ML estimates for possibly hypothetical materials (not first-principles results):

ML-r²SCAN+rVV10 run on monolayer BiOBr on Ti2CCl2 finished: unrelaxed work of separation W_sep = 0.23 J/m2
ML-r²SCAN+rVV10 run on monolayer SnSe2 on Td-WTe2 finished: unrelaxed work of separation W_sep = 0.25 J/m2
ML-r²SCAN+rVV10 run on MoS2 monolayer/TaS2 finished: unrelaxed work of separation W_sep = 0.32 J/m2
ML-r²SCAN+rVV10 run on BiOI monolayer/Cu3Au(111) finished: unrelaxed work of separation W_sep = 0.47 J/m2
ML-r²SCAN+rVV10 run on α-In2Se3 monolayer (octahedral In down)/Td-WTe2 finished: unrelaxed work of separation W_sep = 0.27 J/m2
ML-r²SCAN+rVV10 run on HfSe2 monolayer/Pt(110) finished: unrelaxed work of separation W_sep = 1.48 J/m2
ML-r²SCAN+rVV10 run on monolayer ZrS3 on Au(110) finished: unrelaxed work of separation W_sep = 0.71 J/m2
ML-r²SCAN+rVV10 run on MoTe2 monolayer/Ti2CCl2 finished: unrelaxed work of separation W_sep = 0.27 J/m2